Surrogate-model predictions

Compound	Space group	System	Theory	Remark	Result
rhombohedral LaAlO3	R-3c	Ta on La's site next to interstitial Na	ML-hybrid DFT (HSE06)	-	complex binding energy (neutral pair from neutral constituents, > 0 is attractive) 0.84 eV
Si (silicon)	Fd-3m	diffusion of interstitial W, diamond-cubic, 1+ charge state	ML-predicted DFT (r2SCAN)	-	migration barrier 2.06 eV
BAs (boron arsenide)	F-43m	diffusion of B-site Mn via B vacancies, zinc-blende, 1- charge state	surrogate hybrid DFT (HSE06)	-	migration barrier 3.61 eV
C (carbon)	Fd-3m	N–As defect pair (N_{i}–As_{C})	estimated hybrid DFT (HSE06)	shallow levels aren't counted	charge-state transition level (2+/+) under the CBM 4.85 eV
beta-silicon nitride	-	Y–Si defect pair (Y_{Si}–Si_{N})	ML-hybrid DFT (HSE06)	-	complex binding energy ((Si_{N}-Y_{Si})[0] formed from Si_{N}[+] + Y_{Si}[-], > 0 is attractive) 0.72 eV
diamond-cubic germanium	-	C–B defect pair (C_{i}–B_{Ge})	ML-hybrid DFT (HSE06)	shallow levels aren't counted	charge-state transition level (0/-) referenced to the VBM 0.52 eV
α-gallium nitride	-	O–O defect pair (O_{i}–O_{i})	estimated hybrid DFT (HSE06)	-	complex binding energy (Fermi level at the valence band maximum, > 0 is attractive) 0.87 eV
beta-gallium oxide	-	O–Cr defect pair (O_{i}–Cr_{i})	ML-hybrid DFT (HSE06)	-	complex binding energy ((Cr_{i}-O_{i})[0] formed from Cr_{i}[+] + O_{i}[-], > 0 is attractive) 2.15 eV
ordered Hf0.5Zr0.5O2	Pc	Ca–Ca defect pair (Ca_{Zr}–Ca_{Hf}), ordered arrangement of the alloy atoms	surrogate hybrid DFT (HSE06)	-	complex binding energy (neutral pair from neutral constituents, > 0 is attractive) 0.86 eV
InGaZnO4 (IGZO)	P2/m	Ti–O defect pair (Ti_{Ga}–O_{Zn}), ordered arrangement of the alloy atoms	surrogate hybrid DFT (HSE06)	-	complex binding energy ((O_{Zn}-Ti_{Ga})[+] formed from O_{Zn}[0] + Ti_{Ga}[+], > 0 is attractive) 0.45 eV
α-alumina	-	Sr–Be defect pair (Sr_{Al}–Be_{Al})	estimated hybrid DFT (HSE06)	-	complex binding energy (Fermi level at the conduction band minimum, > 0 is attractive) -0.09 eV
m-hafnium oxide	-	Na–Fe defect pair (Na_{Hf}–Fe_{Hf})	estimated hybrid DFT (HSE06)	-	complex binding energy ((Fe_{Hf}-Na_{Hf})[0] formed from Fe_{Hf}[0] + Na_{Hf}[0], > 0 is attractive) 0.79 eV
In2O3 (indium oxide)	Ia-3	diffusion of O-site N via O vacancies, bixbyite, 3+ charge state	ML-hybrid DFT (HSE06)	-	migration barrier 1.5 eV
monoclinic zirconia	-	Mg–Fe defect pair (Mg_{Zr}–Fe_{Zr})	estimated hybrid DFT (HSE06)	-	complex binding energy ((Fe_{Zr}-Mg_{Zr})[0] formed from Fe_{Zr}[0] + Mg_{Zr}[0], > 0 is attractive) 0.66 eV
wurtzite AlN	P63mc	Mg on Al's site next to interstitial Cr	ML-estimated hybrid DFT (HSE06)	shallow levels aren't counted	charge-state transition level (2+/+) referenced to the VBM 0.85 eV
alpha-quartz silica	P3221	Na–Mg defect pair (Na_{Si}–Mg_{Si})	ML-estimated hybrid DFT (HSE06)	-	complex binding energy ((Mg_{Si}-Na_{Si})[0] formed from Mg_{Si}[0] + Na_{Si}[0], > 0 is attractive) 4.11 eV